Machine-learning estimates for possibly hypothetical materials (not first-principles results).

## La9Ga9Fe14Ge5 (Imm2)
ML-r²SCAN results
plasma frequency: 1.40 eV

## K2PdCl4 (111) surface (P4/mmm)
ML-r2SCAN+rVV10 results
E_surf: 0.25 J/m2

## Co3Zn5 (P4/mmm)
ML-GGA-PBEsol results
predicted band gap E_g: 0.00 eV

## TiNi3Ge2O9 (P-1)
an ML model of a calculation of effective masses (r2SCAN on HSE06's structure, without spin-orbit coupling) results
⟨m_h*⟩: 6.4 m_e